Crystal  Theory  Remark  Unrelaxed work of separation [J/m²]
a-ZrO₂–AuSr interface  ML-r2SCAN  a learned potential made the glass  2.2
a-ZrO₂–Tc interface  ML-r2SCAN  a learned potential made the glass  2.8
a-HfSiO₄–largely disordered Al₃Pt interface, with 2 interfacial O atoms per nm²  ML-r2SCAN  a learned potential made the glass  1.9
a-ZrO₂–crystalline Mo₃TiC₄ interface, with 4.5 interfacial O atoms per nm²  ML-r2SCAN  a learned potential made the glass  3.3